Sc₂C(0001) (P3̄m1) on top of MoSe₂(0001) (P6₃/mmc) was studied in ML-r²SCAN+rVV10 (remark: this method failed a lab check), where its work of separation equals 1.68 J/m². Within ML-r²SCAN+rVV10, B–P–O glass (34.1 at.% B, 4.2 at.% P and 61.7 at.% O) (remark: a learned potential made the glass) is found to have a Young's modulus of 36.3 GPa. Within ML-r²SCAN and PBEsol, CeCuBi₂S₅ (space group P2₁/c) is found to have a static dielectric constant of 38.4. W₂Fe₃P (space group P6₃/mmc) was studied in ML-r²SCAN, where its bulk modulus equals 239 GPa. Within ML-r²SCAN+rVV10, C12H13NO3 (space group P21) is found to have a formation energy of -0.22 eV/atom. Within ML-r²SCAN, K2Sc8Te4S9 (space group P-1) (at 300 K) is found to have an isotopically pure lattice thermal conductivity of 1.78 W/(m K). PbS(100) (Fm3̄m) on top of Ru(101̄0) (P6₃/mmc), coincidence cell 3 was studied in ML-r²SCAN+rVV10 (remark: this method failed a lab check), where its work of separation equals 2.40 J/m². Within ML-r²SCAN, CoZn2 (space group Cmcm) is found to have a shear modulus of 58 GPa. amorphous Si47Ge42Sr11 oxide was studied in ML-r²SCAN with HSE06's shift (remark: a learned potential made the glass; this method failed a lab check), where its estimated Tauc gap equals 5.32 eV. ScAsSe glass (atomic ratio Sc:As:Se = 28:43:29) was studied in ML-r²SCAN with HSE06's shift (remark: a learned potential made the glass; this method failed a lab check), where its estimated Tauc gap equals 1.71 eV. Within ML-r²SCAN, BaCaNi (space group P2₁/c) is found to have an estimated band gap of 0.00 eV. Within ML-r²SCAN+rVV10 with HSE06 band edges, Cu₃Au(111)/WO₃(1̄01) is found to have an electron barrier of 0.03 eV. Within ML-HSE06, Cs₃As₄OCl₆F₇ (space group P1) (remark: without LO-TO splitting) is found to have a highest zone-center phonon frequency of 814 cm-1. Co₅Pt₃B (space group Cmcm) was studied in ML-r²SCAN, where its formation energy equals -0.07 eV/atom. Zn₄SeS₃(112̄0) (space group R3m) was studied in ML-r²SCAN, where its surface energy equals 0.45 J/m2. I-42m Ag2BaGeS4(100) on P3121 GaAsO4(0001) was studied in ML-r²SCAN+rVV10 with HSE06 band edges, where its valence offset (film less substrate) equals 3.83 eV. Within ML-r²SCAN+rVV10 with HSE06 band edges, monolayer SnO on RuO2(110) (remark: this method failed a lab check) is found to have an electron barrier of 2.32 eV. Within ML-r²SCAN+rVV10, GeAsSe glass (atomic ratio Ge:As:Se = 50:23:27) (remark: a learned potential made the glass) is found to have a formation energy of 0.01 eV/atom. Within ML-r²SCAN+rVV10, Zr–B–Si–O–N glass (19.3 at.% Zr, 12.3 at.% B, 6.9 at.% Si, 42.4 at.% O and 19 at.% N) (remark: a learned potential made the glass) is found to have a formation energy of -2.56 eV/atom. Within ML-r²SCAN, CrFe₄SiB₂ (space group I4/mcm) is found to have a bulk modulus of 205 GPa. Within ML-r²SCAN, Cr₂TiO₅(1 3 1) (space group Cmcm) is found to have a surface energy of 1.33 J/m2. Within ML-r²SCAN+rVV10, Ba₃InO (space group Pm3̄m) is found to have an estimated band gap of 0.00 eV. Within ML-r²SCAN, Sc₄SeS₄ (space group P1̄) is found to have an estimated band gap of 0.00 eV. Within ML-r²SCAN, MgZr2CN4 (space group P42/mmc) is found to have a formation energy of -1.13 eV/atom. A dilute Au dopant in fcc gallium was studied in ML-r²SCAN, where its heat of solution from its element equals -0.05 eV. Within ML-r²SCAN, Ba₂ScTaO₆(1 0 0) (space group Fm3̄m) is found to have a surface energy of 1.24 J/m2. Si–Ta–Sc–O–N glass (19.8 at.% Si, 9.2 at.% Ta, 6.4 at.% Sc, 49.8 at.% O and 14.9 at.% N) was studied in ML-HSE06 (remark: a learned potential made the glass), where its estimated gap with tail states equals 3.91 eV. Within ML-r²SCAN, Sr₂Mn₂Al₄GaAg₇(1 0 2) (space group P4/mmm) is found to have a work function of 3.70 eV. AsS glass (atomic ratio As:S = 65:35) was studied in ML-r²SCAN+D3 (remark: a learned potential made the glass), where its formation energy equals 0.03 eV/atom. A dilute P solute in W (space group Pm-3n) was studied in ML-r²SCAN, where its heat of solution from its element equals 0.88 eV. Sc2Zr5O13 (space group R3) was studied in ML-r²SCAN, where its static dielectric constant equals 32.2. Within ML-r²SCAN with HSE06's shift, SbTeSe glass (atomic ratio Sb:Te:Se = 25:18:57) (remark: a learned potential made the glass; this method failed a lab check) is found to have an estimated Tauc gap of 0.94 eV.